Output of a DFT surrogate for materials that may not exist (not first-principles results)

| formula | space group | theory | bulk modulus K [GPa] |
|---|---|---|---|
| tetragonal In2Re | I4/mmm | ML-DFT-r2SCAN | 122 |
| trigonal AcLa3Si2Sn2O13 | P3m1 | ML-DFT-r2SCAN | 131 |
| tetragonal Zn12Fe3Li | P4/mmm | ML-DFT-r2SCAN | 102 |
| monoclinic Ga4Ag3Mg4 | P2/m | ML-DFT-r2SCAN | 66 |